| compound | space group | system | theory | result |
|---|---|---|---|---|
| rhombohedral SrRh2Sb (strontium rhodium antimonide) | R-3m, No. 166 | - | ML-r2SCAN+rVV10 | plasma frequency 3.96 eV |
| cubic intermetallic BaAg | Pm-3m, No. 221 | (100) surface plane | ML-DFT-r2SCAN | work function 3.18 eV |
| Cs2TiCu2Au3 | P-42m | - | ML-DFT-r2SCAN | resistivity at 300 K 60 μΩ cm |
| Ba2Al3BS8 | Pm | (100) surface | ML-r2SCAN+rVV10 | surface energy 0.55 J/m² |